| Crystal | Space group | System | Method | Result |
|---|---|---|---|---|
| SnP2 | Pbam | 300 K | ML-r2SCAN+rVV10 | lattice thermal conductivity without isotope scattering 14.9 W m⁻¹ K⁻¹ |
| AcInN2 | Pnma | 300 K | ML-r2SCAN | lattice thermal conductivity without isotope scattering 5.0 W m⁻¹ K⁻¹ |
| CoSbTe | P2_13 | 300 K | ML-r2SCAN | lattice thermal conductivity without isotope scattering 13.5 W m⁻¹ K⁻¹ |
| MoSnO4 | C2/m | 300 K | ML-r2SCAN+U | lattice thermal conductivity without isotope scattering 30.9 W m⁻¹ K⁻¹ |
| BaMnO2Se | Cc | 300 K | ML-r2SCAN | lattice thermal conductivity without isotope scattering 2.98 W m⁻¹ K⁻¹ |
| Ca3BiP | Pnnn | temperature: 300 | ML-r2SCAN | isotropic average of the lattice thermal conductivity tensor at 300 K without isotopic disorder (phonon Boltzmann equation, r2SCAN meta-GGA) 1.06 W m⁻¹ K⁻¹ |
| PtGe3O8 | Cmmm | temperature: 300 | ML-r2SCAN | isotropic average of the lattice thermal conductivity tensor at 300 K without isotopic disorder (phonon Boltzmann equation, r2SCAN meta-GGA) 41 W m⁻¹ K⁻¹ |
| Na3Sm3Te2O12 | Ia-3d | - | ML-r2SCAN | isotropic average of the lattice thermal conductivity tensor at 300 K without isotopic disorder (phonon Boltzmann equation, r2SCAN meta-GGA) 3.19 W m⁻¹ K⁻¹ |
| La4Tl4Te7Se | R-3m | - | ML-r2SCAN+rVV10 | isotropic average of the lattice thermal conductivity tensor at 300 K without isotopic disorder (phonon Boltzmann equation, r2SCAN meta-GGA) 0.67 W m⁻¹ K⁻¹ |
| Sr2Mn2O5 | Pbam | at 300 K | ML-r2SCAN+U | lattice thermal conductivity without isotope scattering 5.5 W m⁻¹ K⁻¹ |
| SrTlGa2Cu3Si6Te18 | P2_1/c | temperature: 300 | ML-r2SCAN+rVV10 | isotropic average of the lattice thermal conductivity tensor at 300 K without isotopic disorder (phonon Boltzmann equation, r2SCAN meta-GGA) 0.290 W m⁻¹ K⁻¹ |
| Ba2MnP2 | Ibam | 300 K | ML-r2SCAN+rVV10 | lattice thermal conductivity without isotope scattering 2.56 W m⁻¹ K⁻¹ |
| RbSi4BAsP3 | Pmc2_1 | temperature: 300 | ML-r2SCAN | isotropic average of the lattice thermal conductivity tensor at 300 K without isotopic disorder (phonon Boltzmann equation, r2SCAN meta-GGA) 5.1 W m⁻¹ K⁻¹ |
| K8Rb4Ca3Mg9Cl36 | P2_12_12_1 | 300 K | ML-r2SCAN | lattice thermal conductivity without isotope scattering 0.47 W m⁻¹ K⁻¹ |
| In2GeTe | I-42d | temperature: 300 | ML-r2SCAN+rVV10 | isotropic average of the lattice thermal conductivity tensor at 300 K without isotopic disorder (phonon Boltzmann equation, r2SCAN meta-GGA) 5.6 W m⁻¹ K⁻¹ |
| KRb5Ga3H14Ir2 | P2 | temperature: 300 | ML-r2SCAN | isotropic average of the lattice thermal conductivity tensor at 300 K without isotopic disorder (phonon Boltzmann equation, r2SCAN meta-GGA) 0.59 W m⁻¹ K⁻¹ |
| CdGa2Te4 | I-4 | 300 K | ML-r2SCAN+rVV10 | lattice thermal conductivity without isotope scattering 3.6 W m⁻¹ K⁻¹ |
| Ba3Cd2Ru3I20 | R3m | 300 K | ML-r2SCAN | lattice thermal conductivity without isotope scattering 0.253 W m⁻¹ K⁻¹ |
| Ba2OSe | P4/nmm | 300 K | ML-r2SCAN+rVV10 | lattice thermal conductivity without isotope scattering 2.67 W m⁻¹ K⁻¹ |
| MgAu2ZrS4 | P2/m | temperature: 300 | ML-r2SCAN | isotropic average of the lattice thermal conductivity tensor at 300 K without isotopic disorder (phonon Boltzmann equation, r2SCAN meta-GGA) 3.17 W m⁻¹ K⁻¹ |
| Si2Sn4As6O23 | Cm | - | ML-r2SCAN | isotropic average of the lattice thermal conductivity tensor at 300 K without isotopic disorder (phonon Boltzmann equation, r2SCAN meta-GGA) 1.08 W m⁻¹ K⁻¹ |
| Zn2Al2O5 | R3m | 300 K | ML-r2SCAN | lattice thermal conductivity without isotope scattering 15.7 W m⁻¹ K⁻¹ |
| CaSr2Al2N4 | Cm | 300 K | ML-r2SCAN | lattice thermal conductivity without isotope scattering 6.6 W m⁻¹ K⁻¹ |
| RbHoS2 | R-3m | at 300 K | ML-r2SCAN | lattice thermal conductivity without isotope scattering 4.4 W m⁻¹ K⁻¹ |
| Rb4B6Sb11 | R3 | - | ML-r2SCAN | isotropic average of the lattice thermal conductivity tensor at 300 K without isotopic disorder (phonon Boltzmann equation, r2SCAN meta-GGA) 0.280 W m⁻¹ K⁻¹ |
| CsRb2PtO4 | Immm | 300 K | ML-r2SCAN | lattice thermal conductivity without isotope scattering 1.42 W m⁻¹ K⁻¹ |
| CdPdF6 | R-3 | 300 K | ML-r2SCAN | lattice thermal conductivity without isotope scattering 2.93 W m⁻¹ K⁻¹ |
| C12H32Er2O22 | P-1 | - | ML-r2SCAN | isotropic average of the lattice thermal conductivity tensor at 300 K without isotopic disorder (phonon Boltzmann equation, r2SCAN meta-GGA) 1.35 W m⁻¹ K⁻¹ |
| LiRaGaCl6 | P321 | - | ML-r2SCAN+rVV10 | isotropic average of the lattice thermal conductivity tensor at 300 K without isotopic disorder (phonon Boltzmann equation, r2SCAN meta-GGA) 0.69 W m⁻¹ K⁻¹ |
| KCd2InSe4 | C2/c | - | ML-r2SCAN | isotropic average of the lattice thermal conductivity tensor at 300 K without isotopic disorder (phonon Boltzmann equation, r2SCAN meta-GGA) 0.46 W m⁻¹ K⁻¹ |
| Ba3TiNiSn3O12 | R-3m | - | ML-r2SCAN | isotropic average of the lattice thermal conductivity tensor at 300 K without isotopic disorder (phonon Boltzmann equation, r2SCAN meta-GGA) 4.9 W m⁻¹ K⁻¹ |
| Tl2PaTe3 | C2/m | 300 K | ML-r2SCAN+rVV10 | lattice thermal conductivity without isotope scattering 0.80 W m⁻¹ K⁻¹ |